Cu2BeSiS4 in I-42m
functional: ML-r²SCAN
sum of infrared (IR) band intensities: 3184 km/mol

Sc2Si2O5(SeO3)2 in P21/m, No. 11
functional: ML-r²SCAN+U and HSE06
sum of infrared (IR) band intensities: 15448 km/mol